Surrogate-model predictions

cubic PbSe(100)/cubic GeTe(100) junction; ML-predicted r2SCAN+rVV10; interfacial work of separation 0.6 J/m^2
Fm-3m Au(100) on P6/mmm YSi2(10-11); ML-predicted r2SCAN+rVV10; interfacial work of separation 2.24 J/m^2
Pnma IrGe(011) on P21/c Pd7Se2(001); ML-predicted r2SCAN+rVV10; interfacial work of separation 2.52 J/m^2
rhombohedral PdCoO₂(0001)/hexagonal Ti(0001) junction; ML-predicted r2SCAN+rVV10; interfacial work of separation 7.11 J/m^2
4H SiC(11-20) on Fm-3m Cs2PtCl6(100); ML-predicted r2SCAN+rVV10; interfacial work of separation 0.42 J/m^2
orthorhombic Ge₂ON₂(110)/orthorhombic BiVO₄(010) junction; ML-predicted r2SCAN+rVV10; interfacial work of separation 1.69 J/m^2
Pt-ended PtCoO₂(0001) (delafossite structure) covered by Ni(001); ML-predicted r2SCAN+rVV10 (remark: this method has passed no lab check, and failed one on pairs that react); interfacial work of separation 5.83 J/m^2
tetragonal Zr₅Te₄(110)/cubic HoTl(110) junction; ML-predicted r2SCAN+rVV10; interfacial work of separation 1.32 J/m^2
tetragonal CrO₂(101)/hexagonal ZnO(10-10) junction; ML-predicted r2SCAN+rVV10 (remark: this method failed a lab check: work of separation); interfacial work of separation 1.32 J/m^2
fcc Cu(100)/hexagonal MgTe(10-10) junction; ML-predicted r2SCAN+rVV10 (remark: this method failed a lab check: work of separation); interfacial work of separation 1.11 J/m^2
Fm-3m AcH2(110) on I4/m Ba2CaWO6(112); ML-predicted r2SCAN+rVV10 (remark: this method failed a lab check: work of separation); interfacial work of separation 1.2 J/m^2
Fm-3m LaS(100) on I4/mcm Hf2Ge(211); ML-predicted r2SCAN+rVV10; interfacial work of separation 1.53 J/m^2